# Estimates from a network trained on simulations for known or invented materials (not calculations)

When interstitial Ca in Ca5Sb2As in P4/mnc (in the growth that favours it most) is calculated with ML-r2SCAN with HSE06 band edges (remark: further charges may be stable), the formation energy (E$_F$ = E$_g$/2) is 1.8 eV.